Estimated by a model fitted to DFT

| formula | functional | remark | work of separation [J/m²] |
|---|---|---|---|
| Ibam Ti6Ge5(110) on P-3c1 Mg4Nb2O9(0001) | ML-r²SCAN+rVV10 | this method failed a lab check: work of separation | 0.9 |
| Pm-3m FeNi3(111) on Pm-3m TbZn(110) | ML-r²SCAN+rVV10 | - | 3.4 |
| P6/mmm YB2(10-10) on P63/mmc ZrNi3(0001) | ML-r²SCAN+rVV10 | - | 4.6 |
| Im-3m Na(111) on Pm-3m Ti3AlC(110) | ML-r²SCAN+rVV10 | - | 1.3 |
| I41/amd Mo2N(001) on I4/mcm Co2B(110) | ML-r²SCAN+rVV10 | - | 3.9 |
| Pm-3m VRh3(100) on I4/mmm NbGa3(101) | ML-r²SCAN+rVV10 | - | 4.2 |
| R-3m As(0001) on P4/mmm NbRu(111) | ML-r²SCAN+rVV10 | - | 2.5 |
| I41/amd ScVO4(110) on Imm2 SrSi6N8(100) | ML-r²SCAN+rVV10 | - | 2.2 |
| P21/m TaS3(10-2) on Fm-3m K2PtCl6(100) | ML-r²SCAN+rVV10 | this method failed a lab check: work of separation | 0.1 |
| P6/mmm ThNi2(10-11) on P4/mmm K2PtCl4(111) | ML-r²SCAN+rVV10 | this method failed a lab check: work of separation | 1.8 |
| R-3m PdCoO2(01-15) on I4/mcm KInTe2(100) | ML-r²SCAN+rVV10 | this method failed a lab check: work of separation | 1.1 |
| Fm-3m Ag(110) on F-43m TmNiSb(110) | ML-r²SCAN+rVV10 | this method failed a lab check: work of separation | 1.8 |
| P-3m1 Ag2BaS2(10-11) on Fm-3m CsF(100) | ML-r²SCAN+rVV10 | - | 0.5 |
| Ni(001) on CaO(001) (rock salt structure) | ML-r²SCAN+rVV10 | this method failed a lab check: a work of adhesion's change between two substrates | 1.3 |
| Fm-3m TbAs(100) on I4/mmm Na4OI2(001) | ML-r²SCAN+rVV10 | this method failed a lab check: work of separation | 0.3 |
| Pm-3m Ni3Si(100) on P42/mnm SnO2(100) | ML-r²SCAN+rVV10 | this method failed a lab check: work of separation | 2.2 |